# Approximate values from a learned model for real and hypothetical materials (not first-principles results)

With ML-DFT (r2SCAN), we obtain for NiZn4Cu4 (space group I4/mmm, tetragonal) a K_0 of 143 GPa.

Calculations on Cs3Ga3Te2S4 (space group C2/c) with ML-r2SCAN+rVV10 yield a K_0 of 16.7 GPa.